| Formula | Theory | Remark | φBn [eV] |
|---|---|---|---|
| PtGe2 on SiGe(001) | ML-r2SCAN with HSE06 band edges | this method failed a lab check | 0.87 |
| silicon(001)/iridium ditelluride interface | ML-r2SCAN with HSE06 band edges | this method failed a lab check | 0.58 |
| boron arsenide (110)/TiCu2Al interface | ML-r2SCAN with HSE06 band edges | this method failed a lab check | 1.42 |
| YNi on α-Ga2O3(0001) | ML-r2SCAN with HSE06 band edges | this method failed a lab check | -0.04 |
| diamond(110)/scandium monoselenide interface | ML-r2SCAN with HSE06 band edges | this method failed a lab check | 4.30 |
| germanium(110)/Ni3Sb interface | ML-r2SCAN with HSE06 band edges | this method failed a lab check | 0.57 |
| YCu5 on Si(001), with segregated Er | ML-r2SCAN with HSE06 band edges | this method failed a lab check; 4f levels left out | 0.20 |
| O-terminated diamond(001)/titanium disilicide interface | ML-r2SCAN with HSE06 band edges | this method failed a lab check | 3.09 |